Surrogate-model predictions

Calculations on Mo migration by the interstitial mechanism in BAs (space group F-43m) (zinc-blende, charge +1) with ML-predicted r2SCAN yield a rate-limiting migration barrier of 2.62 eV. With surrogate r2SCAN, we obtain for La_Si bound to a nearest-neighbour Si vacancy in NiSi (orthorhombic) a long-range migration barrier of 2.25 eV. With estimated HSE06, we obtain for interstitially diffusing Si in the -2 charge state in La2O3 (space group P-3m1) (hexagonal) a migration barrier of 1.23 eV. With ML-HSE06, we obtain for interstitial Sn, q = 0 in ZrSiO4 (space group I41/amd) (zircon-type) a long-range migration barrier of 0.49 eV. Calculations on the +1 state of the interstitial N atom in zinc-blende AlAs with estimated r2SCAN yield a migration barrier of 1.66 eV. Calculations on diffusing C interstitials in charge state +2 in HfSiO4 (zircon-type) with ML-predicted HSE06 yield a diffusion barrier of 1.59 eV. Calculations on substitutional Cd on the Ga sublattice diffusing with a Ga vacancy carrying total charge +2 in GaSb (space group F-43m) (zinc-blende) with ML-predicted HSE06 yield a kinetic barrier to long-range diffusion of 1.65 eV. With estimated r2SCAN, we obtain for Nb_In bound to a nearest-neighbour In vacancy [-1] in InP (zinc-blende) a rate-limiting migration barrier of 1.76 eV.